Neural-network predictions for materials that may not exist.

ML-r2SCAN predicts that Ni$_{6}$HfSi$_{4}$ [P-6m2] has a resistivity times mean free path along worst axis of 19 ×10⁻¹⁶ Ω m².

ML-r²SCAN with HSE06 band edges predicts that O-site F ($\mathrm{F_{O}}$) in Mg$_{2}$As$_{2}$TeO$_{9}$ [P-1] (in the growth limit that most favours this defect) (remark: further charges may be stable) has a formation energy with Fermi level at valence band top (charge +1) of -1.4 eV.

ML-r2SCAN gives Pd12InBi3 [P4/mmm] a unscreened plasma energy of free electrons of 3.1 eV.

ML-r²SCAN+rVV10 gives CuLa$_{3}$S$_{5}$ [Pnma] an electron density of states mass of 1.1 m_e.